These calculated values have been blurred a little, so none is exact

| Crystal | Case | Theory | Remark | Result |
|---|---|---|---|---|
| wurtzite AlN | S on N's site next to a vacancy of Al | approximate HSE06 | S_N–v_Al can rearrange into a lower defect; v_Al can rearrange into a lower defect | binding energy (positive if they attract) (Fermi level at the conduction band's bottom) 3.18 eV |
| 4H-SiC | Si_C-O_i pair | approximate HSE06 | - | pair binding energy (Si_C(+1) + O_i(+1) → Si_C–O_i(+2)) 2.99 eV |
| α-SnO | complex of an yttrium atom occupying a tin site and a H_i interstitial | approximate HSE06 | - | binding energy with the Fermi level at the valence band's top 0.29 eV |
| Hf0.5Zr0.5O2 in hafnia's polar orthorhombic form, with Hf and Zr in alternate (001) planes | complex of N at an O site and Ta at a Hf site | approximate HSE06 | - | stabilization energy of the pair in N_O(-1) + Ta_Hf(0) → N_O–Ta_Hf(-1) 0.26 eV |